C<sub>34</sub>H<sub>22</sub>N<sub>6</sub>O<sub>14</sub>Zn<sub>4</sub> (space group #2)
functional: ML-r2SCAN+rVV10
estimated energy band gap: 3.02 eV

In<sub>0.5</sub>Al<sub>0.125</sub>Ga<sub>0.375</sub>P/In<sub>x</sub>Ga<sub>1−x</sub>P (x = 0.1875) interface, pseudomorphic on GaAs(001)
functional: ML-HSE06+SOC
remark: this method failed a lab check
band offset VBM(In<sub>0.5</sub>Al<sub>0.125</sub>Ga<sub>0.375</sub>P) − VBM(In<sub>0.1875</sub>Ga<sub>0.8125</sub>P): -0.18 eV

Nb<sub>3</sub>Sb/GaSb (110)
functional: ML-r2SCAN with HSE06 band edges
remark: this method failed a lab check
electron Schottky barrier: 0.38 eV

amorphous 66Bi<sub>2</sub>O<sub>3</sub>·34Ta<sub>2</sub>O<sub>5</sub>
functional: ML-r2SCAN+rVV10
remark: a learned potential made the glass
material density: 8.47 g/cm^3

a-SiO<sub>2</sub>/a-HfO<sub>2</sub> interface with Tb–Ga oxide interlayer (cation ratio 75:25)
functional: ML-r2SCAN
remark: a learned potential made the glass; this method failed a lab check; the HfO2 is largely crystalline
V<sub>t</sub> shift: -0.321 V

Sc<sub>6</sub>Mg<sub>5</sub>Ge (space group #65)
functional: ML-r2SCAN
ρ(300 K): 58 μΩ-cm

Zr<sub>2</sub>Si (101)/KHoS<sub>2</sub> (10-14) stack, coincidence cell 2
functional: ML-r2SCAN+rVV10 with HSE06 band edges
remark: this method failed a lab check; 4f levels left out
electron Schottky barrier: 0.49 eV

amorphous 57.5La<sub>2</sub>O<sub>3</sub>·31.5SiO<sub>2</sub>·11GeO<sub>2</sub>
functional: ML-r2SCAN with HSE06's shift
remark: a learned potential made the glass; this method failed a lab check
estimated E<sub>Tauc</sub>: 5.41 eV

PtZnF<sub>4</sub> (space group #15)
functional: ML-HSE06
estimated energy band gap: 3.52 eV

Ba3Zn5La2Se11 (space group I-42m), at 300 K
functional: ML-r2SCAN
monoisotopic lattice thermal conductivity: 0.87 W m⁻¹ K⁻¹

a-Ag<sub>23</sub>Ge<sub>20</sub>Se<sub>35</sub>S<sub>22</sub>
functional: ML-r2SCAN+rVV10
remark: a learned potential made the glass
material density: 5.14 g/cm^3

La8As3Te4S (space group R-3m)
functional: ML-r2SCAN+rVV10
enthalpy of formation: -1.97 eV/atom